According to ML-DFT (r2SCAN), tetragonal Ba2Sc4In3Ga (P-4m2, No. 115) has a total DOS at the Fermi energy of 0.556 per eV per atom. According to ML-DFT (r2SCAN), orthorhombic Cu6Zn5 (Immm, No. 71) has a total DOS at the Fermi energy of 0.267 per eV per atom. According to ML-DFT (r2SCAN), VOs14Nb (Cmmm) has a total DOS at the Fermi energy of 0.75 per eV per atom. According to ML-DFT (r2SCAN), TlPd2ZrO5 (P4mm) has a total DOS at the Fermi energy of 0.290 per eV per atom. According to ML-DFT (r2SCAN), rhombohedral MoTi3Se6 (R-3, No. 148) has a total DOS at the Fermi energy of 0.417 per eV per atom. According to ML-rev-vdW-DF2, trigonal Y6Al3S14 (P3, No. 143) has a total DOS at the Fermi energy of 0.363 per eV per atom. At the ML-DFT (r2SCAN) level, cubic Y12TcCo6 (Im-3, No. 204) shows a total DOS at the Fermi energy of 0.70 per eV per atom. According to ML-DFT (r2SCAN), Sc3RuRh2 (P-3m1) has a total DOS at the Fermi energy of 0.335 per eV per atom.